Within ML-r²SCAN+rVV10 and r²SCAN, YGaSe3 [R3m] is found to have a hole Frohlich coupling of 1.30.